- Sr2NiAl (Pmc21): ML-r²SCAN intraband plasma frequency 2.92 eV
- tetragonal Tl₂HgSnS₄ (I-42m): ML-r²SCAN+rVV10 modulus of elasticity in shear 14.1 GPa